# Machine-learning estimates for real and hypothetical materials

We ran ML-rev-vdW-DF2 on TeWO [I4_1/amd, #141] and found that its predicted band gap is 0.00 eV. When AuLiAl2Te4 [I-4, #82] is calculated with ML-HSE06+D3, the predicted band gap is 2.28 eV. When a (01-12)-oriented surface of Y2SnSe4 [R-3m, #166] (from the bulk band edges) is calculated with ML-HSE06, the ionization potential (IP) is 5.05 eV. We ran ML-r²SCAN+rVV10 with HSE06 band edges on Rh(111) on LiYF4(101) (scheelite structure) and found that its n-SBH is 4.65 eV. When a Pm-3m HfIr3 (111) contact to Fm-3m MgO (100), lattice match 2 is calculated with ML-r²SCAN+rVV10 with HSE06 band edges (remark: this method failed a lab check), the n-SBH is 3.50 eV. We ran ML-r²SCAN on the Mo_Sc–Sc_Mo double antisite in MoSc2 [I4/mmm, #139] (charge: 0) and found that its formation energy of a close antisite pair is 1.51 eV. We ran ML-r²SCAN+rVV10 with HSE06 band edges on the Ni (111)/single-layer WS2 junction (remark: this method failed a lab check) and found that its n-SBH is 0.82 eV. When TlAgCu2F8 [I422] is calculated with ML-HSE06, the predicted band gap is 2.24 eV. When O [P3_121, #152] is calculated with ML-r²SCAN+rVV10, the me* is 2.34 mₑ. We ran ML-r²SCAN on the (10-1) surface of AlOF [P21/c] (from the bulk band edges) and found that its ionization potential (IP) is 9.13 eV. When Ag3Bi2GeTe6 [C2/m, #12] is calculated with ML-HSE06, the predicted band gap is 0.00 eV. We ran ML-r²SCAN on Sr2PdScO6 [P2_1/c, #14] (remark: without LO-TO splitting) and found that its highest-frequency Γ mode without LO–TO splitting is 720 cm⁻¹. We ran ML-HSE06 on a learned potential's paths on Cu vacancy hopping in Rh2CuO4 [P4/ncc, #130] (ion charge: 2, path: the easiest) and found that its E_mig is 0.81 eV. When Ba2Co2AsP [P-6m2, #187] is calculated with ML-HSE06, the predicted band gap is 0.00 eV. We ran ML-r²SCAN on silicon lanthanum titanium oxynitride glass (La/(Si+La+Ti) = 0.41, Ti/(Si+La+Ti) = 0.09, N/(N+O) = 0.36) (remark: a learned potential made the glass) and found that its energy of formation is -2.59 eV/atom. When a neutral P vacancy in Fe31P [Fm-3m] (P-rich) is calculated with ML-r²SCAN, the E_f is 2.66 eV. We ran ML-r²SCAN on Ba2ThTiO6 [R-3] and found that its high-frequency dielectric constant is 4.73. When the Al0.125Ga0.875As0.125P0.875/AlAs0.6875Sb0.3125 interface on a (001) GaAs substrate is calculated with ML-HSE06 with spin–orbit coupling (remark: this method failed a lab check), the electron barrier from Al0.125Ga0.875As0.125P0.875 into AlAs0.6875Sb0.3125 is -0.03 eV. When LiZn2InS4 [Cm, #8] is calculated with ML-r²SCAN, the G is 25.1 GPa. When a (001)-oriented surface of Nd2PtO4 [I4/mmm, #139] is calculated with ML-r²SCAN, the γ_surf is 1.26 J m⁻². When BaGeAs2 [C2/c] is calculated with an ML model of a calculation of effective masses (r²SCAN on HSE06's structure, without spin-orbit coupling), the average hole effective mass is 1.08 mₑ. We ran ML-r²SCAN on amorphous Ti76Mg24 oxide (remark: a learned potential made the glass) and found that its predicted electronic gap counting tail states is 2.87 eV. We ran ML-r²SCAN on Zr3UAl4Br4O16 [P-1] and found that its predicted band gap is 0.59 eV. When B_Th in Th3(BO3)4 [I-43d, #220] is calculated with ML-HSE06 (remark: further charges may be stable), the (0/1−) level relative to the valence band maximum is 1.57 eV.